Values estimated by a neural network

* anti-bixbyite Mg<sub>3</sub>P<sub>2</sub>: ML-HSE06 estimated band gap 2.3 eV